{"formula": "Sc0.7Al0.3O1.5 on top of 4H-SiC", "xc": "ML-r2SCAN with hybrid band edges", "remark": "a learned potential made the glass; this method failed a lab check", "electron barrier [eV]": 0.89}
{"formula": "Mg0.6Hf0.4O1.4 on top of GaN", "xc": "ML-r2SCAN with hybrid band edges", "remark": "a learned potential made the glass; this method failed a lab check", "electron barrier [eV]": 1.58}
{"formula": "amorphous Al0.7Tm0.3O1.5 on monolayer MoS2", "xc": "ML-r2SCAN with hybrid band edges", "remark": "a learned potential made the glass; this method failed a lab check; 4f levels left out", "electron barrier [eV]": 2.68}
{"formula": "Al0.9Y0.1O1.24Ba0.14 on top of GaN", "xc": "ML-r2SCAN with hybrid band edges", "remark": "a learned potential made the glass; this method failed a lab check", "electron barrier [eV]": 2.20}
{"formula": "Si0.8P0.2O2.1 on top of GaSb", "xc": "ML-r2SCAN with hybrid band edges", "remark": "a learned potential made the glass; this method failed a lab check", "electron barrier [eV]": 3.81}
{"formula": "P0.9B0.1O2.4 on top of GaN", "xc": "ML-r2SCAN with hybrid band edges", "remark": "a learned potential made the glass; this method failed a lab check", "electron barrier [eV]": 4.87}
{"formula": "Ta0.8Sc0.2O2.3 on top of GaN", "xc": "ML-r2SCAN with hybrid band edges", "remark": "a learned potential made the glass; this method failed a lab check", "electron barrier [eV]": 1.43}
{"formula": "HfO1.71N0.19 on top of AlGaAs2", "xc": "ML-r2SCAN with hybrid band edges", "remark": "a learned potential made the glass; this method failed a lab check", "electron barrier [eV]": 1.14}
{"formula": "HfO2 on top of single-layer WSe2", "xc": "ML-r2SCAN with hybrid band edges", "remark": "a learned potential made the glass; this method failed a lab check", "electron barrier [eV]": 1.53}
{"formula": "amorphous Hf2In2O7 on 4H-SiC", "xc": "ML-r2SCAN with hybrid band edges", "remark": "a learned potential made the glass; this method failed a lab check", "electron barrier [eV]": -1.03}
{"formula": "amorphous Zr0.7Si0.3O2 on monolayer WSe2", "xc": "ML-r2SCAN with hybrid band edges", "remark": "a learned potential made the glass; this method failed a lab check", "electron barrier [eV]": 1.18}
{"formula": "amorphous Mg1O0.73N0.18 on Ga2AsP", "xc": "ML-r2SCAN with hybrid band edges", "remark": "a learned potential made the glass; this method failed a lab check", "electron barrier [eV]": 0.42}
{"formula": "Dy2Hf2O7 on top of Si", "xc": "ML-r2SCAN with hybrid band edges", "remark": "a learned potential made the glass; this method failed a lab check; 4f levels left out", "electron barrier [eV]": 1.63}
{"formula": "Zr0.6Sn0.4O2 on top of InGaAs2", "xc": "ML-r2SCAN with hybrid band edges", "remark": "a learned potential made the glass; this method failed a lab check", "electron barrier [eV]": 1.30}
{"formula": "Ge0.9Ga0.1O1.55 on top of GaN", "xc": "ML-r2SCAN with hybrid band edges", "remark": "a learned potential made the glass; this method failed a lab check", "electron barrier [eV]": 0.78}
{"formula": "Hf0.8Ti0.2O1.71N0.19 on top of InGaAs2", "xc": "ML-r2SCAN with hybrid band edges", "remark": "a learned potential made the glass; this method failed a lab check", "electron barrier [eV]": 2.13}
{"formula": "Sn0.6In0.4O1.8 on top of 4H-SiC", "xc": "ML-r2SCAN with hybrid band edges", "remark": "a learned potential made the glass; this method failed a lab check", "electron barrier [eV]": -1.85}
{"formula": "amorphous B0.8Al0.2O1.38N0.35 on monolayer WSe2", "xc": "ML-r2SCAN with hybrid band edges", "remark": "a learned potential made the glass; this method failed a lab check", "electron barrier [eV]": 2.19}
{"formula": "Sc0.7La0.3O0.91N0.39 on top of GaN", "xc": "ML-r2SCAN with hybrid band edges", "remark": "a learned potential made the glass; this method failed a lab check", "electron barrier [eV]": 1.09}
{"formula": "Ga0.8Hf0.2O1.6 on top of single-layer MoTe2", "xc": "ML-r2SCAN with hybrid band edges", "remark": "a learned potential made the glass; this method failed a lab check", "electron barrier [eV]": 0.13}
{"formula": "Ti0.9Sc0.1O1.95 on top of GaN", "xc": "ML-r2SCAN with hybrid band edges", "remark": "a learned potential made the glass; this method failed a lab check", "electron barrier [eV]": 0.66}
{"formula": "P2O5 on top of 4H-SiC", "xc": "ML-r2SCAN with hybrid band edges", "remark": "a learned potential made the glass; this method failed a lab check", "electron barrier [eV]": 4.70}
{"formula": "Ge0.9Ti0.1O1.71N0.19 on top of InGaAs2", "xc": "ML-r2SCAN with hybrid band edges", "remark": "a learned potential made the glass; this method failed a lab check", "electron barrier [eV]": 1.74}
{"formula": "Mg0.8Ba0.2O on top of single-layer MoSe2", "xc": "ML-r2SCAN with hybrid band edges", "remark": "a learned potential made the glass; this method failed a lab check", "electron barrier [eV]": 3.00}
{"formula": "Si0.7Al0.3O1.85 on top of Si", "xc": "ML-r2SCAN with hybrid band edges", "remark": "a learned potential made the glass; this method failed a lab check", "electron barrier [eV]": 2.65}
{"formula": "Sc0.8Mg0.2O1.4 on top of single-layer WSe2", "xc": "ML-r2SCAN with hybrid band edges", "remark": "a learned potential made the glass; this method failed a lab check", "electron barrier [eV]": 2.27}
{"formula": "Ge0.9Mg0.1O1.9 on top of single-layer WSe2", "xc": "ML-r2SCAN with hybrid band edges", "remark": "a learned potential made the glass; this method failed a lab check", "electron barrier [eV]": -0.18}
{"formula": "Y0.9Si0.1O1.33N0.15 on top of 4H-SiC", "xc": "ML-r2SCAN with hybrid band edges", "remark": "a learned potential made the glass; this method failed a lab check", "electron barrier [eV]": 0.30}
{"formula": "Nb0.7Ti0.3O2.35 on top of GaN", "xc": "ML-r2SCAN with hybrid band edges", "remark": "a learned potential made the glass; this method failed a lab check", "electron barrier [eV]": 0.75}
{"formula": "N0.7Mg0.3O2.05 on top of single-layer WSe2", "xc": "ML-r2SCAN with hybrid band edges", "remark": "a learned potential made the glass; this method failed a lab check", "electron barrier [eV]": 1.08}
{"formula": "Sr0.6Ta0.4O1.6 on top of single-layer MoS2", "xc": "ML-r2SCAN with hybrid band edges", "remark": "a learned potential made the glass; this method failed a lab check", "electron barrier [eV]": 3.43}
{"formula": "Pr0.7Ga0.3O1.5 on top of SiGe", "xc": "ML-r2SCAN with hybrid band edges", "remark": "a learned potential made the glass; this method failed a lab check; 4f levels left out", "electron barrier [eV]": 1.85}